ML-r²SCAN gives CuTa6F5 (space group #71) an abs. cross section per particle volume (small sphere in water, 700–1350 nm) of 4.39 μm²/μm³.
ML-r²SCAN+rVV10 gives Cs6La2GeSb4P3 (space group #1) a shear sound velocity of 1.42 km/s.
ML-r²SCAN gives TaCoAl (space group #62) an E(lowest non-FM order) − E(FM) of 0 meV per magnetic atom.
ML-r²SCAN predicts that AgAu3InGa (space group #11) has a cohesive energy E_c of 3.18 eV atom⁻¹.
ML-r²SCAN predicts that SrAu2Al2 (space group P4/nmm) has a bulk-to-shear modulus ratio of 2.74.
ML-r²SCAN+rVV10 gives SrCuBiSb (space group #129) a net magnetic moment μ of 0.000 μ_B/atom.
ML-r²SCAN gives ordered YGa0.5Al0.5O3 (space group #12) a conduction-band polaron mass of 1.05 mₑ.
ML-r²SCAN+rVV10 shifted to the HSE06 gap predicts that Pb12H15N3S (space group P-1) has a 589 nm birefringence of 0.34.
ML-r²SCAN predicts that Y4SiSn2Se (space group #10) has an abs. cross section per particle volume (small sphere in water, 400–700 nm) of 16.7 μm²/μm³.
ML-r²SCAN predicts that Ca3Zn3In (space group #5) has a ħω_p,min of 2.60 eV.
ML-r²SCAN+U gives Ni3Rh2O6 (space group #12) a highest magnetic moment on any atom of 1.68 μ_B.
ML-r²SCAN+rVV10 predicts that Pt2PdSe6 (space group #12) has an interband contribution to ε_2 at 3 eV of 14.3.